A fitted model's guesses for materials that may not exist (not calculations):

ML-r2SCAN+rVV10 run on Ba2Cr2CuRuO8 (P-1) finished: mean electron effective mass = 6.7 electron masses
ML-r2SCAN run on Sc5Ni4Mg (P4/mmm) finished: bulk modulus = 91 GPa
ML-r2SCAN run on LiGaO2 (I4_1/amd) finished: electronic permittivity by r2SCAN = 3.66
ML-r2SCAN run on BaLa2CuP2O5 (C2/m) finished: shear modulus = 39.6 GPa